Machine-learning estimates, not calculations

crystal  functional  remark  ideal work of separation [J m⁻²]
tetragonal Ir3Si(001)/β-W(100)  estimated r2SCAN+rVV10  -  6.96
β-Mo2N(001)/cubic antiperovskite Ca3PN(100)  estimated r2SCAN+rVV10  this method failed a lab check: work of separation  1.53